# Values estimated by a neural network (not calculations)

TeO2(101)/LiO(11-20) stack; ML-r2SCAN+rVV10 (remark: this method failed a lab check); ideal work of separation 0.8 J/m^2
Fd-3m Fe3O4(100) on R-3m RbLaO2(10-14); ML-r2SCAN+rVV10 (remark: this method failed a lab check); ideal work of separation 1.3 J/m^2
WN(10-10)/bcc W(110) stack, coincidence cell 4; ML-r2SCAN+rVV10 (remark: this method failed a lab check); ideal work of separation 4.1 J/m^2
TiSi2(010) (Cmcm)/MnAl(001) stack; ML-r2SCAN+rVV10 (remark: this method failed a lab check); ideal work of separation 4.1 J/m^2
P63/mmc Ti2GaN(0001) on R-3m Bi2Te2Se(0001); ML-r2SCAN+rVV10 (remark: this method failed a lab check); ideal work of separation 2.3 J/m^2
Sr(10-10)/Hf5Si3(10-10) stack; ML-r2SCAN+rVV10 (remark: this method failed a lab check); ideal work of separation 1.8 J/m^2
ZrSe3(001)/AgCoO2(10-10) stack; ML-r2SCAN+rVV10 (remark: this method failed a lab check); ideal work of separation 0.5 J/m^2
Sn(100)/Ba2CaWO6(001) stack; ML-r2SCAN+rVV10 (remark: this method failed a lab check); ideal work of separation 0.8 J/m^2
CuGaS2(101)/MgF2(100) stack; ML-r2SCAN+rVV10 (remark: this method failed a lab check); ideal work of separation 0.3 J/m^2
SrCN2(01-12)/tetragonal BaTiO3(100) stack; ML-r2SCAN+rVV10 (remark: this method failed a lab check); ideal work of separation 1.3 J/m^2
Pt3Ge2(100)/Si2N2O(110) stack; ML-r2SCAN+rVV10 (remark: this method failed a lab check); ideal work of separation 1.9 J/m^2
Pm-3m CsBr(110) on F-43m CdS(110); ML-r2SCAN+rVV10 (remark: this method failed a lab check); ideal work of separation 0.4 J/m^2
Fm-3m KI(110) on Fm-3m TiC(100); ML-r2SCAN+rVV10 (remark: this method failed a lab check); ideal work of separation 0.3 J/m^2
CaSb2O6(10-11)/hexagonal MoTe2(0001) stack; ML-r2SCAN+rVV10 (remark: this method failed a lab check); ideal work of separation 0.4 J/m^2
Pnma NiGe(001) on P63/mmc MoTe2(0001); ML-r2SCAN+rVV10 (remark: this method failed a lab check); ideal work of separation 0.6 J/m^2
LiZn(111)/Ga2AsP(001) [zincblende (100)] stack, coincidence cell 4; ML-r2SCAN+rVV10 (remark: this method failed a lab check); ideal work of separation 1.5 J/m^2